It is well established that the ML-estimated stiffness coefficient C13 of Tb0.6Gd1.4TeO2 is 46.8 GPa.